To the reader: each result here is what a machine-learned model estimates the named functional would give, not a calculation or measurement. Some random noise has been added.

What does ML-HSE06 give for the neutral complex binding energy of Ru substituting for Al immediately neighbouring interstitial Co in zinc-blende AlAs? 1.03 eV.
Q: What is the ML-r2SCAN segregation energy (dopant energy at the best interface site minus that inside the semiconductor) for the Nb5Si3/SiGe(001) interface with the Ru interstitial (remark: an idealized interface)? A: about -3.1 eV.
At the ML-HSE06 level, the defect-defect binding energy for a defect pair in wurtzite BeO with Mo on the Be sublattice next to one Br atom in place of a host O atom (remark: all defects neutral) is about -0.22 eV.
System: an interface holding 4.0 C atoms per square nanometre between Pb(001) and Si-ended A15-type Mo3Si(110) (remark: this method has passed no lab check, and failed one on pairs that react); functional: ML-r2SCAN+rVV10; work of separation: 1.2 J/m2.
In the case of the 1NN complex of the Mn-on-Si substitution with Ba on the Ge sublattice in SiGe, ordered as zinc blende (the real alloy is random), the defect binding energy (pair and separate parts all uncharged, positive means bound) from ML-HSE06 is 2.4 eV.
As for the Hf_i defect added to a dopant-vacancy complex of composition Ge4V in Si (Fd-3m), the neutral-interstitial binding energy with ML-HSE06 comes out at about 3.1 eV.
Turning to Mn at an interstitial site at the buried interface of Ti5Si3-covered Ge(110) (remark: an idealized interface), the ML-r2SCAN interfacial dopant segregation energy amounts to about -3.6 eV.
The ML-r2SCAN relaxed interfacial work of separation for Sr(111) on Ta2C(01-11) (anti-CdI2 structure) with Ti impurities at 3.6e14 cm⁻² trapped beneath the film (remark: not checked against measurements) is 1.6 J/m2.
Question: For the Bi-on-Cu substitution and one Li atom in place of a host Cu atom on neighbouring sites in cuprite Cu2O, what is the neutral binding energy (referenced to the two isolated neutral defects, positive if pairing is favoured) in ML-HSE06? Answer: 1.1 eV.
System: the Er/SiGe(001) interface with a single Mg atom replacing Si (remark: an idealized interface); functional: ML-r2SCAN; segregation energy (negative when the best interface site is more stable than a site inside the semiconductor): -2.3 eV.
For H on the O sublattice with Au substituting for Al as its nearest neighbour in rhombohedral LaAlO3, the binding energy (separated minus paired, all defects neutral) at the ML-HSE06 level of theory is 3.0 eV.
With ML-HSE06, the defect-pair binding energy (all species neutral, positive for attraction) for a single Sn vacancy immediately neighbouring one Cr atom in place of a host Sn atom in SnO is 0.9 eV.
For the relaxed separation work (lower of the values for leaving the impurity on the film or on the substrate) for the Ir(111)/MoB2(10-14) (rhombohedral MoB2 structure) stack with H at a coverage of 0.50 ML between the layers (remark: not checked against measurements), the ML-r2SCAN value is 2.05 J/m².
Within ML-HSE06, the binding energy (drop in energy from two distant neutral defects to one neutral pair) for the defect formed when a single B vacancy captures the Mn interstitial in zinc-blende BAs comes to 3.5 eV.
Note that the ML-r2SCAN+rVV10 impurity-modified work of separation for an overlayer of Re(0001) on Ta-ended CuAl2-type Ta2B(001) with C at a coverage of 0.27 ML at the buried interface (remark: this method has passed no lab check, and failed one on pairs that react) is 5.5 J/m².
ML-HSE06 pair dissociation energy (energy needed to split the neutral pair into isolated neutral defects) for SiGe containing the Zr_Ge substitutional defect and an interstitial O atom as nearest neighbours: about 1.8 eV.
